At the ML-DFT-r2SCAN level, La2YGa6Pt15 [P321] shows a width of hyperbolic range of 0.00 eV.